Estimated by a model fitted to DFT

With ML-r2SCAN, we obtain for the +2 state of Au on interstitial sites in TiO2 (I41/amd) (anatase) a rate-limiting migration barrier of 1.29 eV.
With ML-estimated HSE06, we obtain for the F_Si–V_Si complex [-2] in SiC (P63mc) (4H) a diffusion barrier of 5.57 eV.
Calculations on substitutional Zr on the Zn sublattice diffusing with a Zn vacancy with charge -2 in ZnO (P63mc) (wurtzite) with ML-r2SCAN yield a rate-limiting migration barrier of 1.43 eV.
With ML-predicted HSE06, we obtain for interstitial Sb atoms [-1] in C (Fd-3m) (diamond-cubic) a hopping barrier for long-range diffusion of 5.87 eV.
With ML-predicted r2SCAN, we obtain for interstitial Fe, q = +3 in HfO2 (Pca21) (polar orthorhombic) a hopping barrier for long-range diffusion of 2.87 eV.
With ML-predicted HSE06, we obtain for migration of interstitial Y in Sc2O3 (Ia-3) (bixbyite, charge +1) a migration barrier of 1.88 eV.
With ML-r2SCAN, we obtain for vacancy-assisted P on O sites (with V_O) in the +1 charge state in Ga2O3 (C2/m) (β-phase) an energy barrier for diffusion (excluding formation) of 2.49 eV.
With surrogate r2SCAN, we obtain for the S interstitial in charge state 0 in HfSiO4 (zircon-type) a migration barrier of 0.55 eV.
With ML-estimated r2SCAN, we obtain for the Ta interstitial carrying total charge +5 in fluorite CaF2 a migration enthalpy of 2.82 eV.
Calculations on the +1 state of the Sb interstitial in YOF (rhombohedral) with ML-predicted r2SCAN yield a long-range migration barrier of 1.43 eV.